These calculated values have been blurred a little, so none is exact

Crystal, Symmetry, System, Theory, Remark, Result
4H-SiC, P63mc, Ti_Si-N_i complex, approximate HSE06, Ti_Si–N_i can rearrange into a lower defect, transition level above valence band (+2/+1) 0.77 eV
monoclinic HfO2, P21/c, first-neighbour pair formed by a vacant O site and a single Zr atom replacing Hf, approximate HSE06, -, transition level above valence band (0/-1) 4.8 eV